Learned estimates of DFT results for possibly hypothetical materials.

Ta in contact with 4H-SiC(000-1) | ML-DFT-r2SCAN | interfacial energy γ 0.96 J/m^2
YC2 in contact with AlAs(001) | ML-DFT-r2SCAN | interfacial energy γ -0.07 J/m^2
Ag in contact with AlGaN2(0001) | ML-DFT-r2SCAN | interfacial energy γ 1.66 J/m^2
TiCo2Ga in contact with H-terminated diamond(001) | ML-DFT-r2SCAN | interfacial energy γ 2.31 J/m^2
LaPd5 in contact with Si(001), with Mg segregated at the interface | ML-DFT-r2SCAN | interfacial energy γ -1.00 J/m^2
VGe2 in contact with 6H-SiC(000-1) | ML-DFT-r2SCAN | interfacial energy γ 2.05 J/m^2
ZrZn2 in contact with ZnS(001) | ML-DFT-r2SCAN | interfacial energy γ 0.06 J/m^2
NiB on β-Ga2O3(100) | ML-DFT-r2SCAN | interfacial energy γ 1.43 J/m^2
TaRh3 in contact with GaP(110) | ML-DFT-r2SCAN | interfacial energy γ 0.45 J/m^2
ZrSi2 in contact with GaN(0001) | ML-DFT-r2SCAN | interfacial energy γ 0.62 J/m^2
Ni2Ge in contact with GaN(0001) | ML-DFT-r2SCAN | interfacial energy γ 1.69 J/m^2
ZrB12 in contact with GaSb(001) | ML-DFT-r2SCAN | interfacial energy γ 1.39 J/m^2
NiAl in contact with Cd2SeTe(110) | ML-DFT-r2SCAN | interfacial energy γ 1.29 J/m^2
IrSi in contact with BP(110) | ML-DFT-r2SCAN | interfacial energy γ 1.77 J/m^2
Ba in contact with ZnS(110) | ML-DFT-r2SCAN | interfacial energy γ -3.92 J/m^2
TaIr3 in contact with CdS(10-10) | ML-DFT-r2SCAN | interfacial energy γ 1.55 J/m^2